These calculated values have been blurred a little, so none is exact.

Estimated energy at the Si site in bulk Si0.75Ge0.25 relative to the main interface site for the Si0.75Ge0.25/Si(001) heterostructure with an interfacial Ge or Si atom replaced by Be (1.69×10¹⁴ per cm²) (remark: the alloy is an ordered stand-in) (approximate DFT-r2SCAN): 0.01 eV.
If approximate DFT-r2SCAN is used for Bi in place of N at the interface of Al0.25Ga0.75N on GaN(0001) (2.85×10¹⁴ per cm²), the resulting solute energy relative to the main interface site (substituted for N, second atomic layer on the GaN side) is about 0.03 eV.
The table lists the approximate DFT-r2SCAN energy of the As-site substitutional defect in the first atomic layer on the Al0.25Ga0.75As side, relative to the primary interface site for substitutional N on the As site at the Al0.25Ga0.75As/GaAs(001) interface (1.56×10¹⁴ per cm²) as about 0.0 eV.
In this work, the energy at the Si site in bulk Si0.75Ge0.25 relative to the main interface site for the Si0.75Ge0.25/Si(001) heterostructure with an interfacial Ge or Si atom replaced by Al (1.69×10¹⁴ per cm²) (remark: the alloy is an ordered stand-in) at the approximate DFT-r2SCAN level is -0.01 eV.
Note that the approximate DFT-HSE06 relative energy (Si site in the 3rd Si atomic layer vs. main interface site) for the Ge/Si(111) heterojunction with Te on an interfacial Ge or Si site (1.95×10¹⁴ per cm²) is about 0.01 eV.
Result for substitutional Se on the N site at the Al0.25Ga0.75N/GaN(0001) interface (2.85×10¹⁴ per cm²), approximate DFT-HSE06 level, energy at the N site in bulk Al0.25Ga0.75N relative to the main interface site: about 0.19 eV.
In the approximate DFT-r2SCAN description of Ga- or In-site Mn at the In0.5Ga0.5P-on-GaAs(001) interface (1.56×10¹⁴ per cm²), the energy at the Ga site in bulk In0.5Ga0.5P relative to the main interface site is about 0.04 eV.
Approximate DFT-r2SCAN | Fe in place of Ga or In at the interface of In0.25Ga0.75N on GaN(0001) (2.85×10¹⁴ per cm²) (remark: a nearly equal site gives another shift) | energy at the Ga site in bulk In0.25Ga0.75N relative to the main interface site | -0.04 eV
For the energy of an interstitial at the interface relative to the main interface site for N in place of Ge or Si at the interface of Si0.5Ge0.5 on Ge(001) (1.55×10¹⁴ per cm²) (remark: another sort of site lies lower; the alloy is an ordered stand-in), the approximate DFT-r2SCAN value is about -1.04 eV.
Approximate DFT-r2SCAN predicts the relative energy when substituting for Si in the bulk-like region of Si (main interface site = 0) for the Si0.75Ge0.25/Si(110) heterostructure with an interfacial Ge or Si atom replaced by N (1.19×10¹⁴ per cm²) (remark: another sort of site lies lower; the alloy is an ordered stand-in) to be 0.20 eV.
In this work, the solute energy relative to the main interface site (substituted for P, second atomic layer on the InP side) for C in place of As or P at the interface of In0.5Ga0.5As on InP(001) (1.43×10¹⁴ per cm²) at the approximate DFT-r2SCAN level is about 0.14 eV.
Note that the approximate DFT-HSE06 solute energy measured from the principal interface site (substitutional for In, third InP atomic plane) for Ga- or In-site Fe at the In0.5Ga0.5As-on-InP(001) interface (1.43×10¹⁴ per cm²) is about 0.0 eV.
Here the solute energy relative to the main interface site (substituted for Ge, second atomic layer on the Si0.75Ge0.25 side) for the Si0.75Ge0.25/Si(001) heterostructure with an interfacial Ge or Si atom replaced by In (1.69×10¹⁴ per cm²) (remark: the alloy is an ordered stand-in) is given by approximate DFT-r2SCAN as 0.05 eV.
If you need the energy at the Si site in bulk Si0.5Ge0.5 relative to the main interface site for In substituting for Ge or Si at the interface between Si0.5Ge0.5 and the Ge(001) substrate (1.55×10¹⁴ per cm²) (remark: the alloy is an ordered stand-in), approximate DFT-HSE06 gives about 0.20 eV.
